About these data: all values are estimated by a machine-learned model of the named method and are neither calculated nor measured. Some random noise has been added.

The relaxed interfacial work of separation that ML-r2SCAN+rVV10 assigns to Co(0001) on Al-terminated 211 MAX-type Ti₂AlN(0001) with oxygen at 0.38 monolayer coverage trapped beneath the film (remark: this method has passed no lab check, and failed one on pairs that react) is 2.24 J m⁻².
For Co(0001) bonded to ZrO₂(-111) (baddeleyite type) with chlorine at 0.18 monolayer coverage in between (remark: this method failed a lab check: a work of adhesion's change between two substrates), the ML-r2SCAN+rVV10 relaxed separation work is about 0.66 J m⁻².
Here the association energy (neutral pair from neutral constituents, isolated defects minus complex) for substitutional W on the Sc site complexed with an interstitial B atom (W_Sc–Bᵢ) in C-type O₃Sc₂ is given by ML-HSE06 as 1.0 eV.
ML-r²SCAN | an extra boron atom between lattice sites at the interface of Ir (fcc) on SiGe(110) (remark: an idealized interface) | segregation energy (dopant energy at the best interface site minus that inside the semiconductor) | -2.61 eV
The value we adopt for the ML-HSE06 binding energy (isolated defects minus complex) for neutral defects of the V_O-Bi_La associate in rhombohedral lanthanum aluminium oxide (R-3c, #167) is 0.6 eV.
Our ML-r2SCAN+rVV10 estimate of the interfacial work of separation (both surfaces relaxed, impurity retained by the one that binds it more strongly) for Ni(001) on rutile-type RuO₂(100) with a sheet density of 3.6e14 hydrogen atoms per cm² between them (remark: this method has passed no lab check, and failed one on pairs that react) is 2.7 J m⁻².
Within the ML-HSE06 approximation, the overall binding energy for the vacancy-centred Be2TeV cluster in diamond-cubic germanium (remark: all defects neutral) takes the value 3.9 eV.
If ML-HSE06 is used for the Al_Ge–H_Ge center in zinc-blende SiGe (#216, ordered alloy phase), the resulting binding energy of the complex (neutral pair from neutral constituents, energy cost of separating the pair) is 0.8 eV.
Property: film-substrate work of separation (including relaxation, with the impurity remaining on the surface where it is more stable); system: the W(110)/X1 oxyorthosilicate-type La₂SiO₅(-101) stack with 2.8 atoms of chlorine per square nanometre between the layers (remark: not checked against measurements); ML-r²SCAN value: 0.1 J m⁻².
